Neural-network predictions for possibly hypothetical materials (not simulated directly).

an ML model of the study of adsorption in HSE06+D4 (starting from r²SCAN's structures) run on Ni2MnNb2O8(010) slab (#15) finished: HSE06-D4 adsorption energy of CO = -0.65 eV
ML-r2SCAN run on NiIr2(031) slab (#71) finished: O adsorption energy (r2SCAN) = 0.28 eV
ML-r2SCAN run on Mn3Zn14Ni (Immm), (100) surface finished: O adsorption energy (r2SCAN) = -0.59 eV
ML-r2SCAN run on ThCo4Ga(100) slab (#25) finished: ΔE_OOH* (r2SCAN) = 1.93 eV